# Machine-learning estimates for known or invented materials (not first-principles results)

crystal	space group	functional	remark	result
crystalline Ag3VC4–amorphous ZrO2 interface	-	ML-r2SCAN meta-GGA	a learned potential made the glass; this method failed a lab check	effective work function 4.08 eV
Ga3Pt2As4	C2/m	ML-r2SCAN meta-GGA	-	plasma frequency 3.56 eV
Si(110) covered by WIr3, with segregated W	-	ML-r2SCAN with HSE06 band edges	this method failed a lab check	electron barrier 0.64 eV
P63/mmc WB2(0001) on Fm-3m La(111)	-	ML-r2SCAN+rVV10	this method failed a lab check	work of separation 3.87 J/m²